Machine-learning estimates, not calculations

cubic Cu (100) deposited on tetragonal CaHBr (001) was studied in estimated r2SCAN+rVV10 (remark: this method failed a lab check: work of separation), where its interfacial work of separation equals 0.34 J m-2.

Cr (110) on top of S-terminated Ti2SC (0001) was studied in estimated r2SCAN+rVV10 (remark: this method has passed no lab check, and failed one on pairs that react), where its interfacial work of separation equals 2.77 J m-2.

hexagonal CoSn (20-21) deposited on cubic Rh (111) was studied in estimated r2SCAN+rVV10, where its interfacial work of separation equals 3.79 J m-2.

hexagonal Y5Ge3 (10-10) deposited on cubic ScNiBi (110) was studied in estimated r2SCAN+rVV10 (remark: this method failed a lab check: work of separation), where its interfacial work of separation equals 2.12 J m-2.

Within estimated r2SCAN+rVV10, La(001) on VC(110) (rock salt structure) (remark: this method has passed no lab check, and failed one on pairs that react) is found to have an interfacial work of separation of 3.63 J m-2.

hexagonal AlN (0001)A deposited on hexagonal K3Sb (10-10) was studied in estimated r2SCAN+rVV10, where its interfacial work of separation equals 1.09 J m-2.

cubic Si (100) deposited on cubic KH (100) was studied in estimated r2SCAN+rVV10, where its interfacial work of separation equals 1.32 J m-2.

Within estimated r2SCAN+rVV10, tetragonal MoB (001) deposited on tetragonal ZnIn2Te4 (100) (remark: this method failed a lab check: work of separation) is found to have an interfacial work of separation of 1.21 J m-2.

Within estimated r2SCAN+rVV10, hexagonal AlB2 (0001) deposited on TiSi2 (111) [Fddd] is found to have an interfacial work of separation of 1.91 J m-2.

P6/mmm TiB2(10-11) on P42/nmc HfO2(100) was studied in estimated r2SCAN+rVV10 (remark: this method failed a lab check: work of separation), where its interfacial work of separation equals 1.72 J m-2.

cubic Na (110) deposited on cubic LaTe (100) was studied in estimated r2SCAN+rVV10, where its interfacial work of separation equals 0.43 J m-2.

Within estimated r2SCAN+rVV10, cubic NdS (100) deposited on cubic IrP3 (100) (remark: this method failed a lab check: work of separation) is found to have an interfacial work of separation of 1.79 J m-2.

rhombohedral RbTbS2 (0001) deposited on orthorhombic BaAu2P4 (001) was studied in estimated r2SCAN+rVV10, where its interfacial work of separation equals 0.25 J m-2.

Within estimated r2SCAN+rVV10, hexagonal MoP (0001) deposited on rhombohedral CsICl2 (10-11) (remark: this method failed a lab check: work of separation) is found to have an interfacial work of separation of 2.3 J m-2.

cubic PaN (100) deposited on hexagonal Ti3Se4 (10-10) was studied in estimated r2SCAN+rVV10, where its interfacial work of separation equals 1.9 J m-2.

Within estimated r2SCAN+rVV10, tetragonal Zr3Te (100) deposited on cubic LaRu2 (110) is found to have an interfacial work of separation of 3.63 J m-2.

Within estimated r2SCAN+rVV10, Ir (111) on top of LaGaO3 (120) (remark: this method failed a lab check: a work of adhesion's change between two substrates) is found to have an interfacial work of separation of 1.57 J m-2.

tetragonal TiAlN2 (001) [rock salt (100)] deposited on cubic NdB6 (111) was studied in estimated r2SCAN+rVV10, where its interfacial work of separation equals 1.65 J m-2.

Within estimated r2SCAN+rVV10, Pm-3m Pd3Sn(100) on P-3m1 TiS2(0001) (remark: this method failed a lab check: work of separation) is found to have an interfacial work of separation of 1.73 J m-2.

cubic V3Si (111) deposited on trigonal TiSe2 (0001) was studied in estimated r2SCAN+rVV10, where its interfacial work of separation equals 2.11 J m-2.

Within estimated r2SCAN+rVV10, trigonal PtSe2 (0001) deposited on trigonal CaIr2P2 (0001) (remark: this method failed a lab check: work of separation) is found to have an interfacial work of separation of 1.11 J m-2.

cubic Pt (111) deposited on cubic MgSc2S4 (100) was studied in estimated r2SCAN+rVV10 (remark: this method failed a lab check: work of separation), where its interfacial work of separation equals 1.84 J m-2.

Within estimated r2SCAN+rVV10, monoclinic Ba2Bi2O5 (100) deposited on orthorhombic Cu2ZnSiS4 (010) is found to have an interfacial work of separation of 0.68 J m-2.

Within estimated r2SCAN+rVV10, cubic CoSi2 (111) deposited on cubic Rb2PbCl6 (111) (remark: this method failed a lab check: work of separation) is found to have an interfacial work of separation of 1.27 J m-2.

hexagonal MgB2 (10-11) deposited on cubic YNiSb (100) was studied in estimated r2SCAN+rVV10 (remark: this method failed a lab check: work of separation), where its interfacial work of separation equals 2.08 J m-2.

Within estimated r2SCAN+rVV10, cubic KBr (110) deposited on cubic K2Pt (110) is found to have an interfacial work of separation of 0.41 J m-2.

Within estimated r2SCAN+rVV10, hexagonal Cr2AlC (0001) deposited on tetragonal Fe2B (101) is found to have an interfacial work of separation of 5.24 J m-2.

orthorhombic Ru5Si3 (110) deposited on orthorhombic ZrGe (110) was studied in estimated r2SCAN+rVV10, where its interfacial work of separation equals 3.64 J m-2.

cubic LaSe (100) deposited on tetragonal MgH2 (110) was studied in estimated r2SCAN+rVV10 (remark: this method failed a lab check: work of separation), where its interfacial work of separation equals 0.91 J m-2.

Within estimated r2SCAN+rVV10, tetragonal NbIr (101) deposited on hexagonal LiPd (0001) is found to have an interfacial work of separation of 3.85 J m-2.

P4/mmm TiAl(110) on I4/mmm WSi2(001) was studied in estimated r2SCAN+rVV10, where its interfacial work of separation equals 3.5 J m-2.

Within estimated r2SCAN+rVV10, hexagonal Hf5Ge3 (10-10) deposited on cubic PaIr3 (110) is found to have an interfacial work of separation of 5.43 J m-2.